Calculated results with some random noise added

Crystal; Space group; System; Functional; Remark; Result
cubic In₂O₃; -; Zn_In-V_In pair; approximate HSE06; the host may rearrange around Zn_In–v_In(0); transition level below conduction band (0/-1) 0.8 eV
HfO₄Zr; Pc; V_Hf-Hᵢ pair, an ordered alloy; approximate HSE06; v_Hf–H_i(-5) may not be converged; transition level below conduction band (-3/-5) 0.14 eV
4H-CSi; -; S_C-S_C pair; approximate HSE06; -; transition level below conduction band (+2/+1) 0.59 eV
HfO2; Pca21; C on O's site next to a vacancy of O; approximate HSE06; "the host may rearrange around C_O–v_O(+8); C_O–v_O(+8) may not be converged; the host may rearrange around C_O–v_O(+6); C_O–v_O(+6) may not be converged"; transition level below conduction band (+8/+6) 4.81 eV